Estimated by a model fitted to DFT

With ML-estimated r²SCAN+rVV10, we obtain for a film of tetragonal Sr2Nb5O9(001) on hexagonal ScB2(11-20) an interfacial work of separation of 2.02 J m⁻². With ML-estimated r²SCAN+rVV10, we obtain for a film of orthorhombic Ni3B(010) on hexagonal AlN(10-10) (remark: this method failed a lab check: work of separation) an interfacial work of separation of 2.83 J m⁻². Calculations on AgMg(110) on BaF2(110) (fluorite structure) with ML-estimated r²SCAN+rVV10 (remark: this method failed a lab check: a work of adhesion's change between two substrates) yield an interfacial work of separation of 0.7 J m⁻². Calculations on ZrSi(210) with an Ag(111) overlayer with ML-estimated r²SCAN+rVV10 (remark: this method has passed no lab check, and failed one on pairs that react) yield an interfacial work of separation of 2.14 J m⁻². With ML-estimated r²SCAN+rVV10, we obtain for a film of hexagonal NiSb(10-11) on tetragonal Mo3B2(100) an interfacial work of separation of 4.05 J m⁻². Calculations on a film of cubic Mo3Ge(110) on trigonal GaPO4(10-12) with ML-estimated r²SCAN+rVV10 (remark: this method failed a lab check: work of separation) yield an interfacial work of separation of 2.57 J m⁻². With ML-estimated r²SCAN+rVV10, we obtain for a film of rhombohedral IrF3(0001) on tetragonal SrAu2O4(110) an interfacial work of separation of 2.16 J m⁻². Calculations on a film of cubic ZrRu(111) on rhombohedral Pt2Te3(0001) with ML-estimated r²SCAN+rVV10 yield an interfacial work of separation of 2.33 J m⁻². Calculations on a film of TiO2(101) [I41/amd] on rhombohedral RbDyO2(10-14) with ML-estimated r²SCAN+rVV10 yield an interfacial work of separation of 1.07 J m⁻². Calculations on R3c BiFeO3(11-20) on Cmce P(010) with ML-estimated r²SCAN+rVV10 yield an interfacial work of separation of 0.38 J m⁻². Calculations on P4/mmm TiAl(001) on P4/mmm BaNb4O6(001) with ML-estimated r²SCAN+rVV10 yield an interfacial work of separation of 2.83 J m⁻². Calculations on a film of tetragonal WSi2(110) on monoclinic Gd3BiO3(100) with ML-estimated r²SCAN+rVV10 (remark: this method failed a lab check: work of separation) yield an interfacial work of separation of 2 J m⁻². Calculations on a film of orthorhombic Sr2Sn(100) on orthorhombic ZnGeN2(100) with ML-estimated r²SCAN+rVV10 yield an interfacial work of separation of 1.84 J m⁻². With ML-estimated r²SCAN+rVV10, we obtain for Pt(001) on Ga2O3(11−20) (corundum structure) (remark: this method failed a lab check: a work of adhesion's change between two substrates) an interfacial work of separation of 1.42 J m⁻². With ML-estimated r²SCAN+rVV10, we obtain for Pmn21 WTe2(001) on Fm-3m PbS(100) (remark: this method failed a lab check: work of separation) an interfacial work of separation of 0.33 J m⁻². With ML-estimated r²SCAN+rVV10, we obtain for a film of cubic PbS(100) on cubic CsBr(110) an interfacial work of separation of 0.34 J m⁻².